compound  symmetry  theory  result
cubic Mn₃GaN (100) surface  Pm3̄m, cubic  ML-RPBE  adsorption energy of O by RPBE -0.40 eV
orthorhombic V₆Ru₅Ni (011) surface  Immm, orthorhombic  ML-r2SCAN meta-GGA  adsorption energy of C by r2SCAN 0.93 eV